Estimated by a model fitted to DFT

formula	space group	system	method	binding energy E$_b$ (isolated defects minus complex) for $\mathrm{Fe_{i}}^{+2}$ + $\mathrm{N_{i}}^{+1}$ ⇌ ($\mathrm{Fe_{i}}$-$\mathrm{N_{i}}$)$^{+3}$ [eV]
wurtzite AlN	P63mc	interstitial Fe next to interstitial N	surrogate HSE06	-0.19